A fitted model's guesses (not simulated directly):

formula	space group	case	method	result
Li$_{6}$Mg$_{7}$HfP$_{8}$	F$\bar{4}$3m, cubic	-	ML-r2SCAN	average lattice thermal conductivity κ$_{L}$ at 300 K without isotope scattering (Boltzmann transport equation, r2SCAN) 4.7 W/(m K)
Gd$_{3}$ScO$_{6}$	Cmc2$_{1}$, orthorhombic	temperature: 300 K	ML-r2SCAN	lattice thermal conductivity κ$_{pure}$ of isotopically pure material 4.1 W/(m K)
CsCaGeTe$_{3}$	P$\bar{3}$1m, trigonal	temperature: 300 K	ML-r2SCAN+rVV10	lattice thermal conductivity κ$_{pure}$ of isotopically pure material 0.90 W/(m K)
La$_{2}$CdGeO$_{6}$	Pbcn, orthorhombic	temperature: 300 K	ML-r2SCAN	lattice thermal conductivity κ$_{pure}$ of isotopically pure material 2.46 W/(m K)
TiIrSb	F$\bar{4}$3m, cubic	temperature: 300 K	ML-r2SCAN	lattice thermal conductivity κ$_{pure}$ of isotopically pure material 22.7 W/(m K)
Ca$_{9}$TiCu$_{8}$O$_{17}$	P4$_{2}$/m, tetragonal	-	ML-r2SCAN	average lattice thermal conductivity κ$_{L}$ at 300 K without isotope scattering (Boltzmann transport equation, r2SCAN) 4.3 W/(m K)
TaNbO$_{5}$	P4/n, tetragonal	temperature: 300 K	ML-r2SCAN	lattice thermal conductivity κ$_{pure}$ of isotopically pure material 5.7 W/(m K)
KHg2GaSe4	I-42m	temperature: 300	ML-r2SCAN+rVV10	average lattice thermal conductivity κ$_{L}$ at 300 K without isotope scattering (Boltzmann transport equation, r2SCAN) 0.43 W/(m K)